Values estimated by a neural network for materials that may not exist (not first-principles results):

ML-r2SCAN+rVV10 gives amorphous Ti54Sb20Se26 (remark: a learned potential made the glass) a material density of 5.31 g/cm³.
ML-r2SCAN+rVV10 with HSE06 band edges gives monolayer α-In2Se3 (tetrahedral In down) on W(110) (remark: this method failed a lab check) an electron injection barrier of 0.49 eV.